A fitted model's guesses (not first-principles results):

[ML-r2SCAN+rVV10] Rh2S (Cmcm): Drude plasma energy ħΩ_p = 2.94 eV
[ML-r²SCAN] V3Fe4Zn (Im-3m): Drude plasma energy ħΩ_p = 3.57 eV